Approximate values: calculated results with some random noise added.

Evaluating the E_c − E_F at the interface for Bi(0001)/α-cristobalite-type SiO₂(101) with approximate r²SCAN+rVV10 with HSE06 band edges gives 3.20 eV.
The approximate r²SCAN+rVV10 with HSE06 band edges value of the E_c − E_F at the interface for I4/mmm MoSi₂(110) on top of R3̄c Fe₂O₃(0001) (remark: this method failed a lab check: a barrier's change between two metals on one substrate) is 1.1 eV.
Evaluating the E_c − E_F at the interface for Fm3̄m ErAs(100) on top of Fm3̄m Li₂Te(111) (remark: this method failed a lab check: a barrier's change between two metals on one substrate; 4f levels left out) with approximate r²SCAN+rVV10 with HSE06 band edges gives about 1.59 eV.
Here the E_c − E_F at the interface for Hf₃Si₂ deposited on Si(111), with B segregation (remark: this method failed its lab check) is given by approximate r²SCAN with HSE06 band edges as 0.51 eV.
Approximate r²SCAN+rVV10 with HSE06 band edges E_c − E_F at the interface for the IrTe₂/1L-BiOI junction (remark: this method failed a lab check: a barrier's change between two contacts, against spectra): about 0.69 eV.
For PdSn deposited on Ge(110) (remark: this method failed its lab check), approximate r²SCAN with HSE06 band edges gives the E_c − E_F at the interface as about 0.63 eV.
With approximate r²SCAN+rVV10 with HSE06 band edges, the E_c − E_F at the interface for Co(0001) on Hf-ended SrHfO3(010) (orthorhombic perovskite structure) is 3.1 eV.
With the approximate r²SCAN with HSE06 band edges functional, the E_c − E_F at the interface for CoAl deposited on GaAs(001) (remark: this method failed a lab check: a barrier's change between two contacts on one III–V crystal; this method failed a lab check: a barrier's change between two nitrides or other such compounds on Si or Ge) works out to 0.42 eV.
For P63/mmc ZrNi3(0001) on R-3c LaAlO3(0001) (remark: this method failed a lab check: a barrier's change between two metals on one substrate), the E_c − E_F at the interface expected from approximate r²SCAN+rVV10 with HSE06 band edges is about 0.8 eV.
Note that the approximate r²SCAN with hybrid band edges ΔE_c (insulator relative to the semiconductor) for a Ga₀.₉Ca₀.₁O₁.₄₅ gate dielectric on GaN (remark: a learned potential made the glass; this method failed a lab check: barrier for electrons) is 0.5 eV.
The approximate r²SCAN with HSE06 band edges E_c − E_F at the interface for CuS deposited on 3C-SiC(001) (remark: this method failed its lab check) is about -0.01 eV.
When Au(111)/B₂O₃(011̄1) is treated with approximate r²SCAN+rVV10 with HSE06 band edges, the E_c − E_F at the interface is 3.38 eV.
Our approximate r²SCAN+rVV10 with HSE06 band edges estimate of the E_c − E_F at the interface for CuPd(110)/corundum-type Ga₂O₃(011̄2) is 1.3 eV.
For a system consisting of Pm3̄m ThRh₃(100) on top of I4/mmm Ca₄Sb₂O(001) (remark: this method failed a lab check: a barrier's change between two metals on one substrate), the approximate r²SCAN+rVV10 with HSE06 band edges E_c − E_F at the interface is about 0.2 eV.
The predicted ΔE_c (insulator relative to the semiconductor) for amorphous Hf0.8Zr0.2O1.45N0.36 on Si (remark: a learned potential made the glass; this method failed its lab check), using approximate r²SCAN with hybrid band edges, is 1.28 eV.
Entry for Fm3̄m Pd(100) on top of F4̄3m BN(110) (remark: this method failed a lab check: a barrier's change between two metals on one substrate): approximate r²SCAN+rVV10 with HSE06 band edges E_c − E_F at the interface = about 3.61 eV.
